Machine-learning estimates for known or invented materials.

Task: estimate the ML-r²SCAN+rVV10 result for the Co (0001)/1L ZrSe2 junction.
Answer: unrelaxed separation energy per unit area 1.23 J m-2

Task: estimate the ML-r²SCAN+rVV10 result for the RhTe2/1L BiOCl junction.
Answer: unrelaxed separation energy per unit area 0.23 J m-2

Task: estimate the ML-r²SCAN+rVV10 result for the Cd (0001)/1L BiOI junction.
Answer: unrelaxed separation energy per unit area 0.34 J m-2

Q: What does ML-r²SCAN+rVV10 give for the Sc (10-10)/1L SnS junction?
A: The unrelaxed separation energy per unit area is 4.75 J m-2.

Task: estimate the ML-r²SCAN+rVV10 result for the MoSi2 (110)/1L MoSSe (S side down) junction.
Answer: unrelaxed separation energy per unit area 1.01 J m-2

Task: estimate the ML-r²SCAN+rVV10 result for the NbS2/1L MoS2 junction.
Answer: unrelaxed separation energy per unit area 0.32 J m-2

Q: What does ML-r²SCAN+rVV10 give for the Pd (110)/1L GaS junction?
A: The unrelaxed separation energy per unit area is 1.31 J m-2.

Q: What does ML-r²SCAN+rVV10 give for the HfSiS/1L PbI2 junction?
A: The unrelaxed separation energy per unit area is 0.23 J m-2.